Neural-network predictions for materials that may not exist (not first-principles results):

ML-r²SCAN+U predicts that AlMnO₂ [Pna2₁, #33] has a predicted least direct gap slope with log volume of -1.70 eV.
ML-r²SCAN+rVV10 predicts that GeSb₂Se₅ [P1, #1] has a predicted least direct gap slope with log volume of 2.63 eV.
ML-r2SCAN meta-GGA gives RbBH₄ [P4₂/nmc, #137] a predicted least direct gap slope with log volume of 0.30 eV.
ML-r²SCAN+U predicts that Gd(SO₃)₂ [P2₁/c, #14] has a predicted least direct gap slope with log volume of -2.27 eV.
ML-r²SCAN+U gives PbNiZr(PO₄)₃ [R3, #146] a predicted least direct gap slope with log volume of -2.56 eV.
ML-r²SCAN+U gives BiCoO(PO₄) [P2₁/c, #14] a predicted least direct gap slope with log volume of 0.71 eV.
ML-r2SCAN meta-GGA gives orthorhombic RbH₂AsO₄ a predicted least direct gap slope with log volume of -2.39 eV.
ML-r2SCAN meta-GGA predicts that RaSr₂Ge₃O₉ [P-1, #2] has a predicted least direct gap slope with log volume of -2.85 eV.
ML-r²SCAN+rVV10 gives SrCN₂ [Cm, #8] a predicted least direct gap slope with log volume of -2.67 eV.
ML-r²SCAN+rVV10 gives Cd4(BH4)I7 [P3m1] a predicted least direct gap slope with log volume of -0.04 eV.
ML-r²SCAN+U predicts that Cu2PtB2O6 [P21/c] has a predicted least direct gap slope with log volume of -0.86 eV.
ML-r2SCAN meta-GGA predicts that KEuW₂O₈ [C2/c, #15] has a predicted least direct gap slope with log volume of -1.62 eV.
ML-r²SCAN+rVV10 predicts that K8Zn3HgSe8 [Cmcm] has a predicted least direct gap slope with log volume of -1.55 eV.
ML-r2SCAN meta-GGA gives Na₆SiO₄(SO₄) [I4₁/amd, #141] a predicted least direct gap slope with log volume of -4.66 eV.
ML-r²SCAN+rVV10 predicts that GeNbO₃F [P-6m2, #187] has a predicted least direct gap slope with log volume of 0.97 eV.
ML-r2SCAN meta-GGA predicts that InYS₃ [Pnma, #62] has a predicted least direct gap slope with log volume of -0.27 eV.
ML-r²SCAN+rVV10 gives NaC₃O₃N₃H₃Cl [R3m, #160] a predicted least direct gap slope with log volume of 0.34 eV.
ML-r²SCAN+U predicts that Ni2MnF6 [P-3m1] has a predicted least direct gap slope with log volume of 1.97 eV.
ML-r2SCAN meta-GGA predicts that BaCa₂AsN [P4/mmm, #123] has a predicted least direct gap slope with log volume of 1.23 eV.
ML-r²SCAN+rVV10 gives ordered Zn₀.₅Cd₀.₅Se [P-4m2, #115] a predicted least direct gap slope with log volume of -2.93 eV.
ML-r2SCAN meta-GGA gives Rb₂LaNb₅O₁₅ [P4/mbm, #127] a predicted least direct gap slope with log volume of -2.50 eV.
ML-r2SCAN meta-GGA predicts that MgZn₂WN₄ [Pmn2₁, #31] has a predicted least direct gap slope with log volume of -2.15 eV.
ML-r2SCAN meta-GGA predicts that Cs₂Zn₃F₈ [C2/m, #12] has a predicted least direct gap slope with log volume of -1.88 eV.
ML-r2SCAN meta-GGA gives Ca₃NaRhO₆ [C2/c, #15] a predicted least direct gap slope with log volume of 0.74 eV.
ML-r²SCAN+rVV10 predicts that BeNiHfS4 [Pnma] has a predicted least direct gap slope with log volume of 2.01 eV.
ML-r2SCAN meta-GGA predicts that Sr₆InF₁₂ [R-3, #148] has a predicted least direct gap slope with log volume of 0.35 eV.
ML-r2SCAN meta-GGA predicts that CaTaO₂N [I4/mcm, #140] has a predicted least direct gap slope with log volume of -0.39 eV.
ML-r²SCAN+rVV10 predicts that (H₃O)₂SO₄·6H₂O [Cc, #9] has a predicted least direct gap slope with log volume of -3.51 eV.
ML-r²SCAN+U predicts that CsMoO(PO4)Cl [P4/nmm] has a predicted least direct gap slope with log volume of -0.62 eV.
ML-r²SCAN+rVV10 predicts that KMoCl3 [Ibam] has a predicted least direct gap slope with log volume of 0.97 eV.
ML-r²SCAN+U gives NiSnF6 [P21/c] a predicted least direct gap slope with log volume of -0.53 eV.
ML-r²SCAN+rVV10 predicts that KNa₂Cd₃Cl₉ [Pnma, #62] has a predicted least direct gap slope with log volume of -1.37 eV.